Q: What does ML-r2SCAN+rVV10 and r2SCAN give for monoclinic Ag2CSe2S [Cc, monoclinic]?
A: The hole effective mass including the polaron correction is 1.21 m_0.

Task: estimate the ML-r²SCAN result for LiSrN [Pnma].
Answer: hole effective mass including the polaron correction 4.6 m_0

Task: estimate the ML-r²SCAN result for monoclinic NaTi2O3N2H3 [P2_1/m, monoclinic].
Answer: hole effective mass including the polaron correction 4.8 m_0

Q: What does ML-r²SCAN give for tetragonal sodium cyanate (NaOCN) [I-42m, tetragonal]?
A: The hole effective mass including the polaron correction is 12.0 m_0.

Task: estimate the ML-r2SCAN+rVV10 and r2SCAN result for triclinic Hf3Ga2Ge3Te3S9 [P-1, triclinic].
Answer: hole effective mass including the polaron correction 0.85 m_0

Q: What does ML-r²SCAN give for monoclinic Er(OH)Se [P2_1/c, monoclinic]?
A: The hole effective mass including the polaron correction is 1.41 m_0.

Task: estimate the ML-r2SCAN+rVV10 and r2SCAN result for rhombohedral ZnCaTe2 [R-3m, rhombohedral].
Answer: hole effective mass including the polaron correction 0.54 m_0

Task: estimate the ML-r²SCAN result for GaAl2(PO4)3 [C2].
Answer: hole effective mass including the polaron correction 14.9 m_0

Task: estimate the ML-r²SCAN result for UO2(SO4) [C2/c].
Answer: hole effective mass including the polaron correction 13.0 m_0

Task: estimate the ML-r²SCAN result for trigonal CaBe2N2 [P-3m1, trigonal].
Answer: hole effective mass including the polaron correction 1.03 m_0

Task: estimate the ML-r²SCAN result for tetragonal MgHgCd2S4 [I-42m, tetragonal].
Answer: hole effective mass including the polaron correction 1.18 m_0

Task: estimate the ML-r2SCAN+rVV10 and r2SCAN result for monoclinic Zn2Hf2As3P [C2, monoclinic].
Answer: hole effective mass including the polaron correction 0.344 m_0

Task: estimate the ML-r2SCAN+rVV10 and r2SCAN result for orthorhombic SrSnOTe [Pnma, orthorhombic].
Answer: hole effective mass including the polaron correction 0.58 m_0

Task: estimate the ML-r²SCAN result for hexagonal Ca3La3(GaO3)5 [P6_3mc, hexagonal].
Answer: hole effective mass including the polaron correction 11.6 m_0

Q: What does ML-r²SCAN give for triclinic Na2Sn6GeP6O24 [P-1, triclinic]?
A: The hole effective mass including the polaron correction is 6.1 m_0.

Q: What does ML-r²SCAN give for monoclinic SrCa3Sc2Al6O16 [Pm, monoclinic]?
A: The hole effective mass including the polaron correction is 5.7 m_0.